Values estimated by a neural network for materials that may not exist.

Calculations on WSi2N4 monolayer/Ru(10-11) with ML-r2SCAN+rVV10 with HSE06 band edges (remark: this method failed a lab check) yield an electron Schottky barrier of 0.61 eV.

With ML-r2SCAN+rVV10 with HSE06 band edges, we obtain for α-In2Se3 monolayer (tetrahedral In down)/Mg(0001) (remark: this method failed a lab check) an electron Schottky barrier of 0.07 eV.

With ML-r2SCAN+rVV10 with HSE06 band edges, we obtain for monolayer PbI2 on Ag(111) (remark: this method failed a lab check) an electron Schottky barrier of -0.25 eV.

With ML-r2SCAN+rVV10 with HSE06 band edges, we obtain for monolayer SnSe on Sb(0001) (remark: this method failed a lab check) an electron Schottky barrier of 0.89 eV.

With ML-r2SCAN+rVV10 with HSE06 band edges, we obtain for monolayer SnSe on Sn(101) (remark: this method failed a lab check) an electron Schottky barrier of 0.74 eV.

With ML-r2SCAN+rVV10 with HSE06 band edges, we obtain for WSSe monolayer (Se side down)/Au(111) (remark: this method failed a lab check) an electron Schottky barrier of 1.15 eV.

With ML-r2SCAN+rVV10 with HSE06 band edges, we obtain for monolayer SnS2 on Cd(0001) (remark: this method failed a lab check) an electron Schottky barrier of 0.12 eV.

Calculations on SnS2 monolayer/Pt(110) with ML-r2SCAN+rVV10 with HSE06 band edges (remark: this method failed a lab check) yield an electron Schottky barrier of 0.34 eV.

Calculations on monolayer MoS2 on Pd(100) with ML-r2SCAN+rVV10 with HSE06 band edges (remark: this method failed a lab check) yield an electron Schottky barrier of 0.94 eV.

With ML-r2SCAN+rVV10 with HSE06 band edges, we obtain for monolayer PdS2 on ZrC(100) (remark: this method failed a lab check) an electron Schottky barrier of 0.53 eV.

Calculations on PbI2 monolayer/Cu3Au(111) with ML-r2SCAN+rVV10 with HSE06 band edges (remark: this method failed a lab check) yield an electron Schottky barrier of 0.00 eV.

Calculations on GaTe monolayer/Pd(111) with ML-r2SCAN+rVV10 with HSE06 band edges (remark: this method failed a lab check) yield an electron Schottky barrier of 0.97 eV.

Calculations on PdSe2 monolayer/Pd(111) with ML-r2SCAN+rVV10 with HSE06 band edges (remark: this method failed a lab check) yield an electron Schottky barrier of 1.03 eV.

With ML-r2SCAN+rVV10 with HSE06 band edges, we obtain for monolayer SnSe2 on CoSi2(110) (remark: this method failed a lab check) an electron Schottky barrier of 0.29 eV.

With ML-r2SCAN+rVV10 with HSE06 band edges, we obtain for InSe monolayer/NbN(100) (remark: this method failed a lab check) an electron Schottky barrier of 0.27 eV.

With ML-r2SCAN+rVV10 with HSE06 band edges, we obtain for MoSi2N4 monolayer/AuAl2(111) (remark: this method failed a lab check) an electron Schottky barrier of 0.35 eV.

With ML-r2SCAN+rVV10 with HSE06 band edges, we obtain for MoS2 monolayer/Cu(100) (remark: this method failed a lab check) an electron Schottky barrier of 0.57 eV.

Calculations on WS2 monolayer/NiSi2(111) with ML-r2SCAN+rVV10 with HSE06 band edges (remark: this method failed a lab check) yield an electron Schottky barrier of 0.75 eV.

With ML-r2SCAN+rVV10 with HSE06 band edges, we obtain for Bi2Te3 monolayer/Pt(110) (remark: this method failed a lab check) an electron Schottky barrier of -0.45 eV.

Calculations on SnO monolayer/TiC(100) with ML-r2SCAN+rVV10 with HSE06 band edges (remark: this method failed a lab check) yield an electron Schottky barrier of 1.59 eV.

With ML-r2SCAN+rVV10 with HSE06 band edges, we obtain for BiOI monolayer/As(0001) (remark: this method failed a lab check) an electron Schottky barrier of -0.18 eV.

With ML-r2SCAN+rVV10 with HSE06 band edges, we obtain for GeS monolayer/Ru(10-11) (remark: this method failed a lab check) an electron Schottky barrier of 0.79 eV.

Calculations on BiOBr monolayer/Hf(0001) with ML-r2SCAN+rVV10 with HSE06 band edges (remark: this method failed a lab check) yield an electron Schottky barrier of -0.69 eV.

Calculations on GaTe monolayer/IrTe2 with ML-r2SCAN+rVV10 with HSE06 band edges (remark: this method failed a lab check) yield an electron Schottky barrier of 1.06 eV.